| crystal | functional | remark | n-SBH [eV] |
|---|---|---|---|
| YAg on Si(111) | ML-r²SCAN with HSE06 band edges | this method failed a lab check | 0.22 |